Task: estimate the ML-r²SCAN+rVV10 with HSE06 band edges result for the cubic ZrO2(111)/tetragonal InGaP2(001) [zincblende (100)] heterojunction, fit 2.
Answer: Ev(film) - Ev(substrate) -3.33 eV

Q: What does ML-r²SCAN+rVV10 with HSE06 band edges give for the tetragonal CsN3(100)/cubic InP(111)B heterojunction?
A: The Ev(film) - Ev(substrate) is -1.96 eV.

Task: estimate the ML-r²SCAN+rVV10 with HSE06 band edges result for R-3m CdCN2(01-12) on Fd-3m La2Zr2O7(110).
Answer: Ev(film) - Ev(substrate) 1.56 eV

Q: What does ML-r²SCAN+rVV10 with HSE06 band edges give for the hexagonal SrIn2P2(0001)/hexagonal WTe2(0001) heterojunction?
A: The Ev(film) - Ev(substrate) is 0.54 eV.

Task: estimate the ML-r²SCAN+rVV10 with HSE06 band edges result for the orthorhombic Na2PtO2(010)/orthorhombic Rb2PtS2(011) heterojunction.
Answer: Ev(film) - Ev(substrate) -0.23 eV

Task: estimate the ML-r²SCAN+rVV10 with HSE06 band edges result for the trigonal CaMg2Bi2(0001)/orthorhombic PtF4(110) heterojunction.
Answer: Ev(film) - Ev(substrate) 2.34 eV

Task: estimate the ML-r²SCAN+rVV10 with HSE06 band edges result for the orthorhombic RuP2(010)/cubic Sc2O3(110) heterojunction.
Answer: Ev(film) - Ev(substrate) 2.55 eV

Q: What does ML-r²SCAN+rVV10 with HSE06 band edges give for R3m MoS2(0001) on F-43m CdS(111)A?
A: The Ev(film) - Ev(substrate) is -0.02 eV.

Q: What does ML-r²SCAN+rVV10 with HSE06 band edges give for the trigonal BaMg2Bi2(0001)/cubic InP(110) heterojunction?
A: The Ev(film) - Ev(substrate) is 1.01 eV.

Task: estimate the ML-r²SCAN+rVV10 with HSE06 band edges result for the zinc-blende ZnTe(100)/cubic Y2O3(110) heterojunction.
Answer: Ev(film) - Ev(substrate) 2.82 eV

Q: What does ML-r²SCAN+rVV10 with HSE06 band edges give for the orthorhombic SrBi2Ta2O9(100)/cubic GaN(111)A heterojunction, fit 2?
A: The Ev(film) - Ev(substrate) is -0.48 eV.

Q: What does ML-r²SCAN+rVV10 with HSE06 band edges give for the orthorhombic AlTaO4(010)/tetragonal PtS(101) heterojunction?
A: The Ev(film) - Ev(substrate) is -2.31 eV.

Task: estimate the ML-r²SCAN+rVV10 with HSE06 band edges result for the cubic GeTe(100)/rhombohedral Al4C3(0001) heterojunction.
Answer: Ev(film) - Ev(substrate) 0.77 eV

Task: estimate the ML-r²SCAN+rVV10 with HSE06 band edges result for the trigonal MgI2(0001)/cubic Si(100) heterojunction, fit 2.
Answer: Ev(film) - Ev(substrate) -1.87 eV

Q: What does ML-r²SCAN+rVV10 with HSE06 band edges give for the tetragonal Pb2ZrTiO6(100) [perovskite (110)]/cubic YNiBi(110) heterojunction?
A: The Ev(film) - Ev(substrate) is -2.96 eV.

Q: What does ML-r²SCAN+rVV10 with HSE06 band edges give for the orthorhombic SnS(100)/perovskite CaSnO3(001) heterojunction?
A: The Ev(film) - Ev(substrate) is 3.12 eV.

Q: What does ML-r²SCAN+rVV10 with HSE06 band edges give for Fm-3m SrO(100) on Fm-3m PbS(100)?
A: The Ev(film) - Ev(substrate) is -1.82 eV.

Q: What does ML-r²SCAN+rVV10 with HSE06 band edges give for the pyrite-type PtAs2(110)/perovskite YScO3(100) heterojunction?
A: The Ev(film) - Ev(substrate) is 2.74 eV.

Task: estimate the ML-r²SCAN+rVV10 with HSE06 band edges result for P21/c Ca3WO6(001) on C2/c BiVO4(110), fit 2.
Answer: Ev(film) - Ev(substrate) -0.52 eV

Task: estimate the ML-r²SCAN+rVV10 with HSE06 band edges result for the cubic Na2S(111)/cubic GaAs(111)B heterojunction.
Answer: Ev(film) - Ev(substrate) -1.90 eV

Task: estimate the ML-r²SCAN+rVV10 with HSE06 band edges result for the trigonal BaMg2Sb2(0001)/monoclinic Ga2O3(100) heterojunction.
Answer: Ev(film) - Ev(substrate) 3.90 eV

Task: estimate the ML-r²SCAN+rVV10 with HSE06 band edges result for the rock-salt NaH(100)/2H-AgAlO2(10-10) heterojunction.
Answer: Ev(film) - Ev(substrate) 0.68 eV

Q: What does ML-r²SCAN+rVV10 with HSE06 band edges give for Fm-3m SrF2(110) on P21/c Ba3As14(010)?
A: The Ev(film) - Ev(substrate) is -4.77 eV.

Q: What does ML-r²SCAN+rVV10 with HSE06 band edges give for Pm-3m ScF3(110) on Fd-3m Si(100)?
A: The Ev(film) - Ev(substrate) is -6.44 eV.